Approximate values from a learned model for possibly hypothetical materials.

Calculations on Cu4BiP10(0001) surface (space group #160) with an ML model of the study of adsorption in HSE06 (starting from r²SCAN's structures) yield an adsorption energy of CO by HSE06 of -0.48 eV.

Calculations on CuZn(111) surface (space group #221) with ML-r2SCAN meta-GGA yield a work function of 4.43 eV.

With ML-r2SCAN meta-GGA, we obtain for the a-SiO2/a-HfO2 heterostructure with a ternary oxide interlayer of 50 cation% Eu and 50 cation% Rb (remark: a learned potential made the glass; this method failed a lab check; the HfO2 is largely crystalline) a threshold shift of -1.302 V.

With ML-r2SCAN meta-GGA, we obtain for NaZnF3 (space group Pnma) a bulk modulus of 80 GPa.

With ML-HSE06 hybrid DFT, we obtain for C on P's site in BaP8 (space group P-1) (remark: further charges may be stable) a transition level above valence band (0/-1) of 0.51 eV.

Calculations on Cs8Rb4CdHg2S6 (space group C2/c) with ML-DD-r²SCANH with spin-orbit coupling yield an estimated band gap of 2.07 eV.

With ML-r2SCAN meta-GGA, we obtain for MgAlZn (space group Imma) a plasma frequency of 7.31 eV.

With ML-r²SCAN+rVV10, we obtain for ZnIn2HfN4 (space group #12) (calculated at 300 K) an isotopically pure lattice thermal conductivity of 7.7 W/(m K).

With ML-r2SCAN meta-GGA, we obtain for HfZr2C3 (space group P-3m1) (remark: without LO-TO splitting) a top optical phonon of 660 cm⁻¹.

With ML-r2SCAN meta-GGA, we obtain for InN(10-14) surface (space group #167) an ionization potential of 4.95 eV.

With ML-r²SCAN+rVV10, we obtain for 1L PtTe2 supported on WSi2(110) a unrelaxed work of separation of 1.37 J/m².

Calculations on Ba4SbAsO (space group #107) with ML-HSE06 hybrid DFT yield an electronic permittivity of 7.36.